BaTi4Te8 (space group R-3m) | ML-r2SCAN+rVV10 | ε″ (interband, 1.25 eV): 13
CeNBr (space group P4/nmm) | ML-r2SCAN shifted to the HSE06 gap | predicted offset of the absorption onset above the band gap: 0.10 eV
La9Cu2Zn4O14 (space group C2/m) | ML-DFT-r2SCAN | C13: 77 GPa
Fr3CdMn2Cl9 (space group R3m) | ML-r2SCAN+U+rVV10 | in-plane (ab) hole effective mass: 3 m_0
YTi3ZnCrIn2 (space group P63/mmc) | ML-DFT-r2SCAN | bulk modulus divided by modulus of rigidity: 1.8
AuCu8 (space group I4/mmm) | ML-DFT-r2SCAN | cohesion energy: 3.8 eV atom⁻¹
RbMnInCl6 (space group P312) | ML-r2SCAN+U+rVV10 | density of states effective mass of holes: 11 m_0
Zn6Ag16Si7 (space group Fm-3m) | ML-DFT-r2SCAN | vibrational free energy at 1000 K: -469 meV per atom
NbMo2W3 (space group C2/m) | ML-DFT-r2SCAN | L*: 80
CsScBr4 (space group P2/m) | ML-r2SCAN+U+rVV10 | density of states effective mass of holes: 3.4 m_0
Sc39C34 (space group P-3m1) | ML-DFT-r2SCAN | net magnetic moment μ: 0.00 μ_B/atom
ScOCl (space group Pmmn) | ML-r2SCAN+rVV10 | E: 66 GPa
Ba4GeF10 (space group I4/mmm) | ML-r2SCAN shifted to the HSE06 gap | energy at which direct absorption first reaches 10 per micrometre: 6.4 eV
LaVRu3 (space group P63/mmc) | ML-DFT-r2SCAN | Q_LSP (−ε′/ε″) at 633 nm: 0.1
Ta2Pd3S8 (space group Pbam) | ML-DFT-r2SCAN | hole-polaron mass m_pol: 1.6 m_0
InPtSn (space group P63/mmc) | ML-DFT-r2SCAN | E: 91 GPa